To the reader: each result here is what a machine-learned model estimates the named functional would give, not a calculation or measurement. Some random noise has been added.

As for interstitial C in the interfacial region of amorphous Sc0.9Si0.1O1.55/Ge(001) (remark: an idealized interface; a learned potential made the glass), the minimum segregation energy (interface minus semiconductor interior, at the most favourable site) with surrogate r2SCAN comes out at about -1.1 eV.
The predicted minimum segregation energy (interface minus semiconductor interior, at the most favourable site) for LaGe on SiGe(001) with the Mo_i defect at the interface (remark: an idealized interface), using surrogate r2SCAN, is -1.7 eV.
The surrogate r2SCAN bulk-to-interface transfer energy (dopant energy at the best interface site minus that in the semiconductor) for the Pt interstitial at the Ru (hcp)/Si(111) interface (remark: an idealized interface) is -1.8 eV.
The minimum segregation energy (interface minus semiconductor interior, at the most favourable site) obtained with surrogate r2SCAN for an interstitial Hf atom at the interface between Nb3Pt and Si(001) (remark: an idealized interface) is about -3.0 eV.
In the surrogate r2SCAN description of a single Mn interstitial placed at the Ir (fcc)-on-SiGe(110) interface (remark: an idealized interface), the segregation energy (negative when the best interface site is more stable than a site inside the semiconductor) is -1.8 eV.
Method: surrogate r2SCAN; property: segregation energy (best interface site versus semiconductor bulk, negative values favour pile-up); structure: the Nb_i defect at the boundary between SiGe(001) and a film of ZrSi2 (C49) (remark: an idealized interface); value: -1.5 eV.
For the Te-on-Ge substitution placed at the Y3Si5-on-Ge(110) interface (remark: an idealized interface), we find the surrogate r2SCAN bulk-to-interface segregation energy to be -2.99 eV.
Checked the surrogate r2SCAN energy of segregation (dopant at the optimal interface site minus dopant in the semiconductor) for Mg on a host lattice site at the WSi2 (MoSi2 type)/Ge(110) interface (remark: an idealized interface) and got about -1.8 eV.
Checked the surrogate r2SCAN dopant segregation energy (best interface site relative to the semiconductor interior, negative if the interface is preferred) for substitutional Mg at the plane of contact between Zr2Si and Ge(111) (remark: an idealized interface) and got -1.91 eV.
Surrogate r2SCAN bulk-to-interface transfer energy (dopant energy at the best interface site minus that in the semiconductor) for the In_Si substitutional defect at the Si(110) face beneath a layer of VSi2 (CrSi2 type) (remark: an idealized interface): -1.2 eV.
